# Estimates from a network trained on simulations for real and hypothetical materials

Ag2CdSiSe3S (space group Cm), Te on S's site by an ML model of the study of a defect (r²SCAN+rVV10, against HSE06's band edges) (remark: further charges may be stable) -> defect formation energy E_f (EF at midgap, most favorable chemical potentials) 0.08 eV
C6H10N4O8P2Zn (space group P-1) by ML-HSE06 -> high-frequency dielectric constant 2.63
amorphous Ge60Se22Te9S9 by ML-r²SCAN with HSE06's shift (remark: a learned potential made the glass; this method failed a lab check) -> predicted E_Tauc 0.49 eV
tellurium(VI) oxide (space group R-3c), N atom occupying a Te lattice site (N_Te) by ML-r²SCAN with HSE06 band edges (remark: further charges may be stable) -> (0/−) charge transition level above the VBM 2.01 eV
orthorhombic Sr2ScGaO5, Li atom occupying a Sr lattice site (Li_Sr) by ML-r²SCAN with HSE06 band edges (remark: further charges may be stable) -> (0/−) charge transition level above the VBM 0.81 eV
CuAl2S4 (space group I-42m) by ML-r2SCAN -> electrical resistivity at 300 K 55 μΩ-cm
amorphous 48TeO2-17Bi2O3-30.4ZrO2-4.7ZnO (mol%) by ML-r²SCAN+rVV10 (remark: a learned potential made the glass) -> elastic modulus 54 GPa
Rb3(CO3)F (space group R-3c), F monovacancy (V_F) by ML-DD-RSH-CAM (remark: further charges may be stable) -> (0/−) charge transition level above the VBM 8.01 eV
Sr2In2Cu3O2F14 (space group P-1) by ML-r2SCAN -> conduction-band effective mass 11.4 mₑ
Tl2NiGeO5 (space group P1) by ML-r2SCAN -> predicted bandgap 0.24 eV
Na2V2P3N9 (space group Pna2_1) by ML-r2SCAN -> shear modulus 56 GPa
SrWO4 (space group P21/m) by ML-HSE06 -> high-frequency dielectric constant 3.53